{"compound": "GaN with an a-Ti0.6Tb0.4O1.8 overlayer", "method": "ML-r2SCAN with hybrid band edges", "remark": "a learned potential made the glass; this method failed a lab check; 4f levels left out", "conduction-band offset ΔEc (Ti0.6Tb0.4O1.8 minus GaN) [eV]": 0.96}
{"compound": "amorphous Al0.8Si0.2N1.07 on GaN", "method": "ML-r2SCAN with hybrid band edges", "remark": "a learned potential made the glass; this method failed a lab check", "conduction-band offset ΔEc (Al0.8Si0.2N1.07 minus GaN) [eV]": 1.28}
{"compound": "Si with an a-Al0.6Hf0.4O1.46N0.16 overlayer", "method": "ML-r2SCAN with hybrid band edges", "remark": "a learned potential made the glass; this method failed a lab check", "conduction-band offset ΔEc (Al0.6Hf0.4O1.46N0.16 minus Si) [eV]": 1.43}
{"compound": "GaN with an a-Si0.8Ga0.2O1.38N0.35 overlayer", "method": "ML-r2SCAN with hybrid band edges", "remark": "a learned potential made the glass; this method failed a lab check", "conduction-band offset ΔEc (Si0.8Ga0.2O1.38N0.35 minus GaN) [eV]": 2.86}
{"compound": "amorphous Si0.9Sc0.1O1.95 on monolayer WSe2", "method": "ML-r2SCAN with hybrid band edges", "remark": "a learned potential made the glass; this method failed a lab check", "conduction-band offset ΔEc (Si0.9Sc0.1O1.95 minus WSe2) [eV]": 2.28}
{"compound": "amorphous Y0.7Zr0.3O1.41N0.16 on SiGe", "method": "ML-r2SCAN with hybrid band edges", "remark": "a learned potential made the glass; this method failed a lab check", "conduction-band offset ΔEc (Y0.7Zr0.3O1.41N0.16 minus SiGe) [eV]": 1.77}
{"compound": "4H-SiC with an a-TiO1.71As0.19 overlayer", "method": "ML-r2SCAN with hybrid band edges", "remark": "a learned potential made the glass; this method failed a lab check", "conduction-band offset ΔEc (Ti1O1.71As0.19 minus 4H-SiC) [eV]": -0.43}
{"compound": "WSe2 monolayer with an a-Si2In2O7 overlayer", "method": "ML-r2SCAN with hybrid band edges", "remark": "a learned potential made the glass; this method failed a lab check", "conduction-band offset ΔEc (Si2In2O7 minus WSe2) [eV]": -0.47}